## orthorhombic Sr5TeSe4 [Immm], (100) surface plane, from the bulk band edges
ML-r²SCAN+rVV10 results
ionization potential (IP): 4.66 eV

## a-Zr0.9Dy0.1O1.95 on a 4H-SiC substrate
ML-r²SCAN with hybrid band edges results
remark: a learned potential made the glass; this method failed a lab check; 4f levels left out
CBO (Zr0.9Dy0.1O1.95 relative to 4H-SiC): 0.28 eV

## tetragonal Ba2ZnAl7 [P-4m2]
ML-r²SCAN results
shear modulus G: 38.2 GPa

## monoclinic Cu2CdSnTeSe3 [Cm], Ga incorporated on the Sn sublattice
ML-HSE06 results
remark: further charges may be stable
(1+/0) charge transition level above the VBM: 0.01 eV

## tetragonal CaPo2 [I41/acd]
ML-r²SCAN+rVV10 results
shear modulus G: 19.5 GPa

## Nb [Im-3m], dilute Mn solute
ML-r²SCAN results
heat of solution ΔH_sol from the pure element: 0.19 eV

## monolayer ZrNCl on a Td-WTe2 electrode
ML-r²SCAN+rVV10 results
unrelaxed work of adhesion: 0.22 J m-2

## Bi(0001) on Y2Si2O7(110) (thortveitite structure)
ML-r²SCAN+rVV10 with HSE06 band edges results
n-type Schottky barrier: 3.09 eV

## amorphous Bi57Cu24In13Pb6 oxide
ML-r²SCAN results
remark: a learned potential made the glass
static dielectric constant: 21.8

## KNbO3/Ba0.5Pb0.5TiO3 on NaNbO3(001)
an ML model of a dielectric-dependent hybrid + spin-orbit coupling results
remark: this method failed a lab check
VBO (KNbO3 relative to Ba0.5Pb0.5TiO3): -1.13 eV

## Ta2Co on a β-Ga2O3(001) substrate
ML-r²SCAN results
interfacial energy per unit area (γ_int): -0.61 J m-2

## hexagonal Sc2FeP3O12 [P63/m], (21-30) surface plane
ML-r²SCAN results
ionization potential (IP): 7.29 eV